# Learned estimates of DFT results

With ML-r2SCAN, we obtain for La2GeTe (P6_3/mmc, no. 194) a mean interband ε2 from 800 to 2500 nm of 13.4. With ML-r2SCAN+U, we obtain for Cs2NaCrF6 (Fm-3m, no. 225) a hydrostatic bulk modulus of 44 GPa.